## BaCu2Ga (R3m)
ML-DFT (r2SCAN) results
estimated band gap: 0.0 eV

## Rb₂Ni₃F₈ (C2/m, #12)
ML-r²SCAN+U results
estimated band gap: 4.8 eV

## Sc₄VPd (P4/mmm, #123)
ML-DFT (r2SCAN) results
estimated band gap: 0.0 eV

## Sr₂Te₄CoGa₃ (P4̄m2, #115)
ML-DFT (r2SCAN) results
estimated band gap: 0.0 eV

## CaK₃O₆ (Immm, #71)
ML-r²SCAN+rVV10 results
estimated band gap: 0.0 eV

## Ti₂NiPt (P4/mmm, #123)
ML-DFT (r2SCAN) results
estimated band gap: 0.0 eV

## zinc pyroarsenate (P1̄, #2)
ML-DFT (r2SCAN) results
estimated band gap: 2.6 eV

## CdInGaS4 (P4122)
ML-r²SCAN+rVV10 results
estimated band gap: 1.5 eV